At the ML-DFT-HSE06 level, Sr3AsBr3 (Pm-3m) shows a high-frequency dielectric constant of 4.07. According to ML-HSE06+SOC, Zn0.1875Cd0.8125Se/CdS on InP(110) (remark: this method failed a lab check) has a band offset VBM(first layer) − VBM(second layer) of 0.65 eV.